Estimates, from a fitted model

# ML-estimated bandgap [electron volts]; ML-estimated modulus of rigidity [GPa]
Cd3 Cl2 Se2, 2.58, 13.5
Fe$_{1.9}$Re$_{0.1}$BP$_3$O$_{12}$, 3.29, 46.8
CdS4BBi, 2.01, 16.6
Ba2Te2P2S11, 2.65, 12.9
Mg$_{0.94}$Ni$_{0.06}$Se, 3.32, 38.6
B5 Cs1 O9 Sr1 (P2$_1$/c), 4.65, 22.7
SmCu3S2.4Se0.6, 1.54, 33.9
Zn0.88Mg0.12O, 3.51, 43.8